Properties predicted by machine learning:

We ran ML-r2SCAN on Li6La4Cu3As3Pd4 [P3m1, trigonal] and found that its cohesive energy with SOC is 3.88 eV/atom.

When LaScAl [P4/nmm] is calculated with ML-r2SCAN, the cohesive energy with SOC is 4.10 eV/atom.

When Ca2GaRuO6 [Cm, monoclinic] is calculated with ML-r2SCAN, the cohesive energy with SOC is 5.30 eV/atom.

When Sc2TaFe3 [P-3m1, trigonal] is calculated with ML-r2SCAN, the cohesive energy with SOC is 4.88 eV/atom.

We ran ML-r2SCAN on Sc6PdIn2 [P-62m, hexagonal] and found that its cohesive energy with SOC is 4.15 eV/atom.

When SrHf2F11 [Ibam] is calculated with ML-r2SCAN, the cohesive energy with SOC is 5.47 eV/atom.

When Y5IrPd4 [P4/mmm, tetragonal] is calculated with ML-r2SCAN, the cohesive energy with SOC is 5.21 eV/atom.

We ran ML-r2SCAN+rVV10 on Y4SiTe2S [P2/m, monoclinic] and found that its cohesive energy with SOC is 5.36 eV/atom.

We ran ML-r2SCAN on ZrMnSb2 [P-3m1, trigonal] and found that its cohesive energy with SOC is 3.98 eV/atom.

When AlZn8Cu4Pt5 [P2/m] is calculated with ML-r2SCAN, the cohesive energy with SOC is 3.56 eV/atom.

When VWRh2 [Cmmm, orthorhombic] is calculated with ML-r2SCAN, the cohesive energy with SOC is 5.94 eV/atom.

We ran ML-r2SCAN on Ag3Au2Al2 [C2/m, monoclinic] and found that its cohesive energy with SOC is 3.48 eV/atom.